Estimates for ideal, clean interfaces

With surrogate r2SCAN+rVV10, we obtain for Nb3Si2(100) [P4/mbm] deposited on Th(110) [Fm-3m] a work of separation (WoS) of 3.18 J/m2.